Machine-learning estimates for real and hypothetical materials (not first-principles results):

ML-r2SCAN on a learned potential's paths predicts that interstitial scandium diffusion in La₃Cu₄ScO₈ (space group P6₃/mmc, hexagonal) (ion charge: 3, path: the easiest) has an activation energy for migration of 1.73 eV.

ML-r2SCAN on a learned potential's paths predicts that Zn migration by the interstitial mechanism in Li8AlZn4InO13 (space group P-1) (charge: 2, path: the easiest) has an activation energy for migration of 0.47 eV.

ML-HSE06 on a learned potential's paths gives cobalt vacancy (V(Co)) diffusion in Hg₂CoS₃ (space group Cc, monoclinic) (ion charge: 2, path: the easiest) an activation energy for migration of 1.07 eV.

ML-r2SCAN on a learned potential's paths gives interstitial zirconium diffusion in CuInZrS₃ (space group Pnma, orthorhombic) (ion charge: 2, path: the easiest) an activation energy for migration of 1.39 eV.

ML-HSE06 on a learned potential's paths gives interstitial arsenic diffusion in O₂BAs (space group I-42d, tetragonal) (path: the easiest) an activation energy for migration of 0.60 eV.

ML-r2SCAN on a learned potential's paths predicts that Ir migration by the vacancy mechanism in ErIr3B (space group Pm-3m) (path: the easiest) has an activation energy for migration of 2.86 eV.

ML-r2SCAN on a learned potential's paths gives selenium vacancy (V(Se)) diffusion in Tl₆PtSe₂ (space group P-62m, hexagonal) (path: the easiest) an activation energy for migration of 1.06 eV.

ML-HSE06 on a learned potential's paths gives Al migration by the vacancy mechanism in Al3GaAs4 (space group P-43m) (charge: 3, path: the easiest) an activation energy for migration of 1.85 eV.

ML-HSE06 on a learned potential's paths predicts that manganese vacancy (V(Mn)) diffusion in MnHf₂O₅ (space group Cmcm, orthorhombic) (ion charge: 2, path: the easiest) has an activation energy for migration of 1.23 eV.

ML-HSE06 on a learned potential's paths gives selenium vacancy (V(Se)) diffusion in magnesium selenide (MgSe) (space group Pnma, orthorhombic) (ion charge: -2, path: the easiest) an activation energy for migration of 1.01 eV.

ML-HSE06 on a learned potential's paths predicts that tellurium vacancy (V(Te)) diffusion in YLaTe₃ (space group R3c, rhombohedral) (ion charge: -2, path: the easiest) has an activation energy for migration of 1.02 eV.

ML-r2SCAN on a learned potential's paths predicts that bismuth vacancy (V(Bi)) diffusion in Bi₅GaGeSi₅O₂₁ (space group P1, triclinic) (ion charge: 2, path: the easiest) has an activation energy for migration of 2.26 eV.

ML-r2SCAN on a learned potential's paths predicts that actinium vacancy (V(Ac)) diffusion in Ac₆WO₁₂ (space group R-3, rhombohedral) (ion charge: 3, path: the easiest) has an activation energy for migration of 2.14 eV.

ML-r2SCAN on a learned potential's paths gives palladium vacancy (V(Pd)) diffusion in FePd₂ (space group Pnma, orthorhombic) (path: the easiest) an activation energy for migration of 0.80 eV.

ML-HSE06 on a learned potential's paths gives S migration by the vacancy mechanism in Ca2CrNbS6 (space group C2/m) (charge: -2, path: the easiest) an activation energy for migration of 0.85 eV.

ML-r2SCAN on a learned potential's paths gives interstitial beryllium diffusion in Mn₁₅Be₂Zn₁₅ (space group Pmm2, orthorhombic) (path: the easiest) an activation energy for migration of 0.57 eV.

ML-HSE06 on a learned potential's paths predicts that interstitial fluorine diffusion in Sr₅Sb₃F (space group I4/mcm, tetragonal) (ion charge: -1, path: the easiest) has an activation energy for migration of 0.60 eV.

ML-r2SCAN on a learned potential's paths gives vanadium vacancy (Vac(V)) diffusion in V₃Au (space group Pm-3n, cubic) (path: the easiest) an activation energy for migration of 0.88 eV.

ML-r2SCAN on a learned potential's paths gives oxygen vacancy (V(O)) diffusion in Si₇IrO₁₆ (space group Immm, orthorhombic) (path: the easiest) an activation energy for migration of 2.10 eV.

ML-r2SCAN+rVV10 on a learned potential's paths gives interstitial lanthanum diffusion in La₄PdSe₃ (space group P3, trigonal) (path: the easiest) an activation energy for migration of 0.98 eV.

ML-r2SCAN on a learned potential's paths predicts that Ni migration by the vacancy mechanism in TiNi2Ga5 (space group I4/mmm) (path: the easiest) has an activation energy for migration of 1.60 eV.

ML-r2SCAN+rVV10 on a learned potential's paths gives interstitial sulfur diffusion in Zr₂VS₆ (space group C2/m, monoclinic) (path: the easiest) an activation energy for migration of 0.58 eV.

ML-r2SCAN on a learned potential's paths predicts that sulfur vacancy (V(S)) diffusion in Y₈CSe₄S₃ (space group R-3m, rhombohedral) (path: the easiest) has an activation energy for migration of 2.80 eV.

ML-HSE06 on a learned potential's paths predicts that Sn migration by the vacancy mechanism in MgSnP2 (space group Pna21) (charge: 3, path: the easiest) has an activation energy for migration of 1.10 eV.